Machine-learning estimates, not calculations

## TaIr3(100)/FeAs2(010) junction
surrogate r2SCAN+rVV10 results
remark: this method failed a lab check: work of separation
work of separation per unit area: 3.37 J/m²